Ba2LaCo5B3P4O23 (space group P-1) was studied in ML-r²SCAN+U, where its second-order elastic constant C33 equals 167 GPa.